an ML model of a learned potential gives non-crystalline Sr₂₅.₅Ge₁₆.₃O₅₈.₂ a mass per unit volume of 4.24 g cm⁻³.